# Properties predicted by machine learning (not simulated directly)

Formula & Symmetry & System & Method & Surface formation energy [J m-2] \\
\hline
(20-21)-oriented Zr3Rh3OCu2 surface & P-62m & - & ML-GGA-PBEsol & 1.96 \\
Ti2SnCo & Fm-3m & (111) surface & ML-r²SCAN & 1.52 \\
(10-10)-oriented Sn2Ge3C10N20 surface & P63/mmc & - & ML-r²SCAN & 0.47 \\
Ca9Pd6H2 & R-3 & (11-26) surface & ML-r²SCAN & 0.73 \\
(01-11)-oriented GaAl surface & P-3m1 & - & ML-r²SCAN & 0.63 \\
TaTi9Sb4TeO9 & Cm & (001) surface & ML-r²SCAN & 0.29 \\
(001)-oriented W4Si3 surface & P4mm & - & ML-r²SCAN & 2.26 \\
(110)-oriented MgB surface & Fmmm & - & ML-r²SCAN & 1.11 \\
(101)-oriented BaSr11Fe8O24 surface & P4mm & - & ML-r2SCAN+U & 1.02 \\
(0001)-oriented Cu2Al3 surface & P-3m1 & - & ML-r²SCAN & 1.29 \\
(114)-oriented LiHo4Zn3 surface & I4/mmm & - & ML-r²SCAN & 1.17 \\
Nb3Co6B3N4 & Immm & (101) surface & ML-r²SCAN & 2.25 \\